# ML estimates for real and hypothetical materials

When In0.0625Al0.6875Ga0.25As/In0.125Ga0.875As on GaAs(001) is calculated with ML-HSE06 + SOC (remark: this method failed a lab check), the valence-band edge of In0.0625Al0.6875Ga0.25As above that of In0.125Ga0.875As is -0.42 eV.
When Sc3Ga4 (Immm) is calculated with ML-r²SCAN (remark: without LO-TO splitting), the highest optical phonon frequency at Γ is 258 1/cm.
We ran ML-r²SCAN on the (111) face of Zr8Se3O2 (#12) and found that its r²SCAN adsorption energy of H is -1.22 eV.
When α-Li7VN4 is calculated with ML-r²SCAN, the high-frequency relative permittivity is 4.82.
When TiNb2Sb (#40) is calculated with ML-r²SCAN, the predicted electronic band gap is 0.00 eV.
We ran ML-r2SCAN with HSE06 band edges on the ZrOs2/CdZnTe2(110) interface (remark: this method failed a lab check) and found that its electron injection barrier is 0.36 eV.
We ran ML-r²SCAN on W-doped Pt at 650 K and found that its GB segregation free energy is -0.03 eV.
When In0.6875Ga0.3125As0.875Sb0.125/MgSe on Zn0.5625Mg0.4375Te(110) is calculated with ML-HSE06 + SOC (remark: this method failed a lab check), the conduction-band edge of MgSe above that of In0.6875Ga0.3125As0.875Sb0.125 is 1.26 eV.
When Pm_Sr in SrMg2N2 (#164) (at the defect's most favorable μ limit) is calculated with ML-r2SCAN with HSE06 band edges (remark: further charges may be stable), the formation energy (E_F = E_g/2) is 0.14 eV.
We ran ML-r²SCAN on WFeBe (Ima2) and found that its predicted electronic band gap is 0.00 eV.
We ran ML-r2SCAN+rVV10 on ZnIn2Te2Se2 (#1) and found that its m_e* is 0.157 mₑ.
When the ZnCdSe (Zn content 37.5%)/In0.9375Al0.0625P0.6875Sb0.3125 heterojunction (substrate: InP(001)) is calculated with ML-HSE06 + SOC (remark: this method failed a lab check), the conduction-band edge of In0.9375Al0.0625P0.6875Sb0.3125 above that of Zn0.375Cd0.625Se is 0.15 eV.
When ZnAsP (#14) (T = 300 K) is calculated with ML-r²SCAN, the κ_lat without phonon-isotope scattering is 10.9 W/m-K.
When a-Te0.73Ta0.27O2.135 is calculated with an ML model of a learned potential, the density (d) is 5.19 g/cm3.
When Be7VZnCu3O13 (P1) is calculated with ML-r2SCAN+U, the incompressibility is 186 GPa.
We ran ML-r²SCAN on amorphous Si92Ti8 oxynitride with 18% N (remark: a learned potential made the glass) and found that its predicted bandgap energy with band tails included is 2.37 eV.